Estimates for ideal, clean interfaces

compound & theory & remark & separation work [J/m^2] \\
\hline
film of fcc Al (110) on tetragonal CdSnP2 (100) & ML-predicted r2SCAN+rVV10 & this method failed a lab check: work of separation & 1.2 \\